ML-r2SCAN, quasi-harmonic to first order gives Zn2RhPd (Cmcm) a r2SCAN-calculated average linear thermal expansivity at T = 300 K of 12 ppm/K.